Machine-learning estimates for known or invented materials

At the ML-r2SCAN level, CuZnBa<sub>2</sub>Si<sub>4</sub>O<sub>12</sub> in C2/c, No. 15 (T = 300 K) shows a median speed (heat carriers) of 2.3 km/s.

According to ML-r²SCAN+U, neodymium indate (NdInO<sub>3</sub>) in P6<sub>3</sub>/mmc, No. 194 (T = 300 K) has a median speed (heat carriers) of 2.8 km/s.

At the ML-r²SCAN+rVV10 level, BiZnCa<sub>2</sub>P in P2<sub>1</sub>/m, No. 11 (T = 300 K) shows a median speed (heat carriers) of 1.9 km/s.

At the ML-r2SCAN level, AlCdCe<sub>3</sub>O<sub>7</sub> in P6<sub>3</sub>, No. 173 (T = 300 K) shows a median speed (heat carriers) of 2.5 km/s.

According to ML-r²SCAN+U, K<sub>2</sub>CF<sub>5</sub> in Pnma, No. 62 (T = 300 K) has a median speed (heat carriers) of 2.0 km/s.

At the ML-r2SCAN level, YB<sub>3</sub>SeO<sub>5</sub> in I4/mmm, No. 139 (T = 300 K) shows a median speed (heat carriers) of 3.7 km/s.

At the ML-r2SCAN level, Sm<sub>4</sub>Ge<sub>3</sub>Se<sub>12</sub> in R3c, No. 161 (T = 300 K) shows a median speed (heat carriers) of 1.3 km/s.

According to ML-r2SCAN, Al<sub>2</sub>AuAgS<sub>4</sub> in P-6m2, No. 187 (T = 300 K) has a median speed (heat carriers) of 3.4 km/s.

According to ML-r2SCAN, YIn(PO4)2 in I-4m2 (at 300 K) has a median speed (heat carriers) of 3.6 km/s.

According to ML-r2SCAN, Mg<sub>3</sub>BO<sub>3</sub>P in P6<sub>3</sub>/mmc, No. 194 (T = 300 K) has a median speed (heat carriers) of 4.2 km/s.

At the ML-r²SCAN+rVV10 level, Mg<sub>2</sub>Sr<sub>4</sub>AsP<sub>3</sub> in P1, No. 1 (T = 300 K) shows a median speed (heat carriers) of 2.7 km/s.

According to ML-r2SCAN, BaHo<sub>2</sub>S<sub>4</sub> in Pnma, No. 62 (T = 300 K) has a median speed (heat carriers) of 2.2 km/s.

At the ML-r²SCAN+rVV10 level, Na3AsS3 in P213 (at 300 K) shows a median speed (heat carriers) of 2.0 km/s.

According to ML-r2SCAN, SrMnO2 in Pnma (at 300 K) has a median speed (heat carriers) of 2.8 km/s.

At the ML-r2SCAN level, MgFeO<sub>4</sub>B in C2/m, No. 12 (T = 300 K) shows a median speed (heat carriers) of 4.2 km/s.

According to ML-r2SCAN, CeSrN<sub>2</sub> in R-3m, No. 166 (T = 300 K) has a median speed (heat carriers) of 2.8 km/s.

According to ML-r2SCAN, Zn<sub>3</sub>La<sub>6</sub>Ca<sub>2</sub>As<sub>4</sub>O<sub>24</sub> in Ima2, No. 46 (T = 300 K) has a median speed (heat carriers) of 2.9 km/s.

According to ML-r2SCAN, Cr<sub>2</sub>AcNaO<sub>8</sub> in Pmm2, No. 25 (T = 300 K) has a median speed (heat carriers) of 2.0 km/s.

According to ML-r2SCAN, CuSnTeO6 in C2/c (at 300 K) has a median speed (heat carriers) of 2.8 km/s.

According to ML-r²SCAN+U, ZrCoBi<sub>2</sub>O<sub>6</sub> in P2<sub>1</sub>/c, No. 14 (T = 300 K) has a median speed (heat carriers) of 2.0 km/s.

At the ML-r²SCAN+rVV10 level, BiOCl in P4/nmm (at 300 K) shows a median speed (heat carriers) of 2.0 km/s.

According to ML-r²SCAN+rVV10, Cu<sub>2</sub>O<sub>3</sub>H<sub>3</sub>Br in P2<sub>1</sub>/m, No. 11 (T = 300 K) has a median speed (heat carriers) of 2.2 km/s.

At the ML-r²SCAN+rVV10 level, HgAg<sub>2</sub>SI<sub>2</sub> in Cmc2<sub>1</sub>, No. 36 (T = 300 K) shows a median speed (heat carriers) of 1.01 km/s.

At the ML-r2SCAN level, Cu3P7 in P212121 (at 300 K) shows a median speed (heat carriers) of 3.0 km/s.

At the ML-r²SCAN+rVV10 level, Ba2CdAsP in P42/mcm (at 300 K) shows a median speed (heat carriers) of 1.8 km/s.

According to ML-r2SCAN, SrGe<sub>3</sub>S<sub>4</sub> in Pm, No. 6 (T = 300 K) has a median speed (heat carriers) of 2.0 km/s.

At the ML-r²SCAN+rVV10 level, C<sub>3</sub>H<sub>10</sub>CaCl<sub>2</sub>N<sub>2</sub>O<sub>4</sub> in P-1, No. 2 (T = 300 K) shows a median speed (heat carriers) of 2.3 km/s.

At the ML-r2SCAN level, Sr6HoY(BO3)6 in R-3 (at 300 K) shows a median speed (heat carriers) of 2.6 km/s.

At the ML-r2SCAN level, Sc<sub>2</sub>Pb<sub>3</sub>F<sub>2</sub>O<sub>5</sub> in I4/mmm, No. 139 (T = 300 K) shows a median speed (heat carriers) of 2.1 km/s.

At the ML-r²SCAN+rVV10 level, YLi<sub>2</sub>SbS<sub>4</sub> in Imma, No. 74 (T = 300 K) shows a median speed (heat carriers) of 2.6 km/s.

At the ML-r²SCAN+U level, CuZnF<sub>6</sub> in R-3, No. 148 (T = 300 K) shows a median speed (heat carriers) of 2.9 km/s.